# Machine-learning estimates for materials that may not exist (not first-principles results)

| Crystal | Space group | Method | Optical polarizability [Å³ per formula unit] |
|---|---|---|---|
| Cr2 O6 Sn1 V1 | Pm, monoclinic | ML-HSE06 hybrid DFT | 15.5 |